These calculated values have been blurred a little, so none is exact.

When the complex formed by hafnium on the silicon site and an oxygen vacancy in alpha-quartz silicon(IV) oxide (P3221) (remark: at or just beyond a band edge in HSE06) is treated with approximate r²SCAN, the transition level above valence band (-1/-2) is about 7.17 eV.
In this work, the transition level above valence band (+3/+2) for the complex formed by lanthanum on the aluminum site and a hydrogen interstitial in alpha-aluminum(III) oxide (remark: the host may rearrange around La_Al–H_i(+3)) at the approximate PBE0 level is about 0.69 eV.
In the case of Mg on Hf's site next to W on Hf's site in HfZrO4 (Pc, an ordered alloy) (remark: some electrons of Mg_Hf–W_Hf(-5) may be the host's own; Mg_Hf–W_Hf(-5) may not be converged), the transition level above valence band (-3/-5) from approximate r²SCAN is 4.17 eV.
If you need the transition level above valence band (+6/+5) for the complex formed by nitrogen on the oxygen site and an oxygen vacancy in C-type yttrium sesquioxide (remark: N_O–v_O(+6) has rearranged away from the named sites; N_O–v_O(+6) may not be converged; N_O–v_O(+5) may not be converged), approximate HSE gives 0.02 eV.
For a system consisting of Si on Zn's site next to a vacancy of Zn in wurtzite ZnO (P63mc), the approximate r²SCAN transition level above valence band (+1/0) is about 0.11 eV.
When the complex formed by magnesium on the silicon site and tin on the silicon site in alpha-quartz silicon(IV) oxide (P3221) (remark: the host may rearrange around Mg_Si–Sn_Si(0)) is treated with approximate r²SCAN, the transition level above valence band (0/-1) is 1.53 eV.
Question: For the complex formed by hafnium on the indium site and nitrogen on the oxygen site in bixbyite diindium trioxide (remark: Hf_In–N_O(+5) has rearranged away from the named sites; Hf_In–N_O(+5) may not be converged; Hf_In–N_O(+3) has rearranged away from the named sites), what is the transition level above valence band (+5/+3) in approximate r²SCAN? Answer: about 0.1 eV.
Going by approximate r²SCAN, the transition level above valence band (+6/+5) for the complex formed by fluorine on the oxygen site and nitrogen on the oxygen site in monoclinic zirconium(IV) oxide (remark: F_O–N_O(+6) may not be converged; F_O–N_O(+5) may not be converged) should be about 0.41 eV.
When the complex formed by gallium on the aluminum site and titanium on the aluminum site in wurtzite aluminium nitride (P63mc) is treated with approximate PBE0, the transition level above valence band (+1/0) is 4.51 eV.
For the complex formed by calcium on the aluminum site and yttrium on the aluminum site in corundum (aluminum(III) oxide), the transition level above valence band (+2/+1) at the approximate r²SCAN level of theory is -0.03 eV.
The approximate PBE0 functional places the transition level above valence band (+4/+3) for Sn on Ga's site next to W on In's site in InGaZnO4 (P2/m, an ordered alloy) (remark: Sn_Ga–W_In(+4) can rearrange into a lower defect; Sn_Ga–W_In(+4) may not be converged; Sn_Ga–W_In(+3) can rearrange into a lower defect) at about 2.4 eV.
With exchange and correlation described by approximate PBE0, the transition level above valence band (+6/+4) for the complex formed by magnesium on the hafnium site and sulfur on the oxygen site in monoclinic hafnium(IV) oxide (P21/c) (remark: Mg_Hf–S_O(+6) may not be converged; Mg_Hf–S_O(+4) may not be converged) is about 1.4 eV.
